These calculated values have been blurred a little, so none is exact.

The approximate hybrid DFT (HSE06) transition level below conduction band (-1/-2) for a vanadium-for-Si substitution paired with interstitial F in 4H-SiC is about 0.84 eV.
Entry for a N-for-O substitution paired with interstitial H in MgO (remark: N_O–H_i(+4) may not be converged): approximate hybrid DFT (HSE06) transition level below conduction band (+4/+1) = 6.4 eV.
The approximate hybrid DFT (HSE06) result for the transition level below conduction band (+1/0) of As on B's site next to C on As's site in cubic BAs (F-43m) (remark: As_B–C_As(+1) can rearrange into a lower defect; As_B–C_As(0) can rearrange into a lower defect; As_B–C_As can rearrange into a lower defect) is 0.67 eV.
What does approximate hybrid DFT (HSE06) give for the transition level below conduction band (0/-1) of an Al-for-Hf substitution paired with a Nb-for-Hf substitution in baddeleyite-type HfO2? 1.09 eV.
With exchange and correlation described by approximate hybrid DFT (HSE06), the transition level below conduction band (+1/0) for a Ga-for-Al substitution paired with an O interstitial in alpha-Al2O3 (R-3c, #167) is 7.1 eV.
Estimated transition level below conduction band (+2/-1) for a C-for-O substitution paired with a Li-for-Ga substitution in beta-Ga2O3 (C2/m, #12) (remark: C_O–Li_Ga(-1) has rearranged away from the named sites) (approximate hybrid DFT (HSE06)): about 0.74 eV.
When a P-for-N substitution paired with a N interstitial in GaN is treated with approximate hybrid DFT (HSE06), the transition level below conduction band (0/-1) is 0.70 eV.
Note on Bi on Si's site next to interstitial C in diamond cubic Si (Fd-3m) (remark: at or just beyond a band edge in HSE06): transition level below conduction band (+2/+1) with approximate hybrid DFT (HSE06) is 0.89 eV.
